Properties predicted by machine learning for known or invented materials (not simulated directly):

tetragonal MgH₂(110) with a γ′-Cu₃Al(100) overlayer
functional: ML-r²SCAN+rVV10
remark: this method failed a lab check
ideal work of separation (W_sep): 1.14 J m⁻²

hexagonal Zr₅Ge₃(10-10) with a TiO₂(101) (I4₁/amd) overlayer
functional: ML-r²SCAN+rVV10
remark: this method failed a lab check
ideal work of separation (W_sep): 2.71 J m⁻²

orthorhombic HfGeTe₄(010) with a C15 LuIr₂(111) overlayer
functional: ML-r²SCAN+rVV10
remark: this method failed a lab check
ideal work of separation (W_sep): 1.86 J m⁻²

cubic CdSe(110) with a bcc Nb(100) overlayer
functional: ML-r²SCAN+rVV10
remark: this method failed a lab check
ideal work of separation (W_sep): 2.18 J m⁻²

R-3m Ba3V2O8(01-12) on P4/nmm SrTiN2(001)
functional: ML-r²SCAN+rVV10
remark: this method failed a lab check
ideal work of separation (W_sep): 0.64 J m⁻²

Im-3m V(100) on P-43n Ag3PO4(110)
functional: ML-r²SCAN+rVV10
remark: this method failed a lab check
ideal work of separation (W_sep): 3.78 J m⁻²

orthorhombic Zn₂SnO₄(010) [spinel (110)] with a hexagonal BeO(10-10) overlayer
functional: ML-r²SCAN+rVV10
remark: this method failed a lab check
ideal work of separation (W_sep): 1.55 J m⁻²

hexagonal MnTe(0001) with a face-centered cubic Ag(100) overlayer
functional: ML-r²SCAN+rVV10
remark: this method failed a lab check
ideal work of separation (W_sep): 0.97 J m⁻²

hexagonal MoTe₂(0001) with an orthorhombic Sr₂Si(001) overlayer
functional: ML-r²SCAN+rVV10
remark: this method failed a lab check
ideal work of separation (W_sep): 0.58 J m⁻²

PbFCl-type CaHBr(001) with a cubic TaN(100) overlayer
functional: ML-r²SCAN+rVV10
remark: this method failed a lab check
ideal work of separation (W_sep): 0.41 J m⁻²

trigonal SiO₂(10-10) with a β-Mo₂N(001) overlayer, coincidence cell 2
functional: ML-r²SCAN+rVV10
remark: this method failed a lab check
ideal work of separation (W_sep): 2.79 J m⁻²

orthorhombic MoO₃(100) with a cubic CsAu(100) overlayer
functional: ML-r²SCAN+rVV10
remark: this method failed a lab check
ideal work of separation (W_sep): 0.72 J m⁻²

SnSe(100) (Pnma) with a hexagonal Cd(0001) overlayer
functional: ML-r²SCAN+rVV10
remark: this method failed a lab check
ideal work of separation (W_sep): 0.52 J m⁻²

monoclinic BiVO₄(11-1) with a NiAs-type RhTe(10-10) overlayer
functional: ML-r²SCAN+rVV10
remark: this method failed a lab check
ideal work of separation (W_sep): 0.33 J m⁻²

orthorhombic SrNbO₃(010) with a tetragonal NbAs(001) overlayer
functional: ML-r²SCAN+rVV10
remark: this method failed a lab check
ideal work of separation (W_sep): 2.92 J m⁻²

cubic Li₂AgSb(110) with a tetragonal Ag₂BaGeS₄(001) overlayer
functional: ML-r²SCAN+rVV10
remark: this method failed a lab check
ideal work of separation (W_sep): 0.76 J m⁻²